Estimated by a model fitted to DFT

ML-estimated r2SCAN+rVV10 run on AuSn(101̄1)/Ti₂AlC(0001) finished: work of separation W_sep = 3.42 J m⁻²
ML-estimated r2SCAN+rVV10 run on LiPd(101̄1)/tetragonal MoO₂(100) finished: work of separation W_sep = 2.42 J m⁻²
ML-estimated r2SCAN+rVV10 run on La(001)/Li₂O(110) (antifluorite type) stack (remark: this method failed a lab check: a work of adhesion's change between two substrates) finished: work of separation W_sep = 0.9 J m⁻²
ML-estimated r2SCAN+rVV10 run on Fm-3m LiF(100) on Pm-3m KMgH3(100) finished: work of separation W_sep = 0.2 J m⁻²
ML-estimated r2SCAN+rVV10 run on YZn(110)/PtGe(101) finished: work of separation W_sep = 3.02 J m⁻²
ML-estimated r2SCAN+rVV10 run on Pm-3m ScPt(111) on P-1 In4Sn3O12(001) (remark: this method failed a lab check: work of separation) finished: work of separation W_sep = 3.45 J m⁻²
ML-estimated r2SCAN+rVV10 run on KPrTe₂(101̄4)/InGaP₂(100) [zincblende (110)] finished: work of separation W_sep = 0.43 J m⁻²
ML-estimated r2SCAN+rVV10 run on Pb(001)/Y₂Si₂O₇(110) (thortveitite type) stack (remark: this method failed a lab check: a work of adhesion's change between two substrates) finished: work of separation W_sep = 0.46 J m⁻²
ML-estimated r2SCAN+rVV10 run on Pnma Nb2C(100) on P4/nmm BaHCl(001) (remark: this method failed a lab check: work of separation) finished: work of separation W_sep = 0.75 J m⁻²
ML-estimated r2SCAN+rVV10 run on monoclinic MoO₂(100)/Ni₃Si(110) finished: work of separation W_sep = 2.25 J m⁻²
ML-estimated r2SCAN+rVV10 run on P-3m1 ZrTe2(0001) on C2/m TaAs2(20-1) finished: work of separation W_sep = 0.44 J m⁻²
ML-estimated r2SCAN+rVV10 run on ZrSi(111)/tetragonal PbTiO₃(210) (remark: this method failed a lab check: work of separation) finished: work of separation W_sep = 1.64 J m⁻²
ML-estimated r2SCAN+rVV10 run on ZrB₂(101̄1)/CoGe(001) finished: work of separation W_sep = 3.88 J m⁻²
ML-estimated r2SCAN+rVV10 run on PdSb₂(110)/TaRu(101) finished: work of separation W_sep = 2.86 J m⁻²
ML-estimated r2SCAN+rVV10 run on R-3m NaHF2(01-12) on Pna21 BeSiN2(010) finished: work of separation W_sep = 1.7 J m⁻²
ML-estimated r2SCAN+rVV10 run on R-3m Bi(01-12) on Pnma Ca2Ge(100) (remark: this method failed a lab check: work of separation) finished: work of separation W_sep = 1.04 J m⁻²
ML-estimated r2SCAN+rVV10 run on CuGaSe₂(110)/LuNiSb(110) finished: work of separation W_sep = 1.42 J m⁻²
ML-estimated r2SCAN+rVV10 run on TiIr₃(100)/Ni(111) finished: work of separation W_sep = 5.22 J m⁻²
ML-estimated r2SCAN+rVV10 run on P6/mmm ScB2(0001) on Cmce CoGe2(110) finished: work of separation W_sep = 4.28 J m⁻²
ML-estimated r2SCAN+rVV10 run on P42/nmc Nb4O5(201) on P3121 BiPO4(0001) (remark: this method failed a lab check: work of separation) finished: work of separation W_sep = 1.75 J m⁻²
ML-estimated r2SCAN+rVV10 run on Pd₃Sn(110)/Ge(110) (remark: this method failed a lab check: work of separation) finished: work of separation W_sep = 2.67 J m⁻²
ML-estimated r2SCAN+rVV10 run on ScNi₂(100)/FeSi(100) (remark: this method failed a lab check: work of separation) finished: work of separation W_sep = 3.82 J m⁻²
ML-estimated r2SCAN+rVV10 run on DyH₂(111)/Ni₃C(112̄3) finished: work of separation W_sep = 2.95 J m⁻²
ML-estimated r2SCAN+rVV10 run on NbGa₃(001)/BaTe₂(101) (remark: this method failed a lab check: work of separation) finished: work of separation W_sep = 1.32 J m⁻²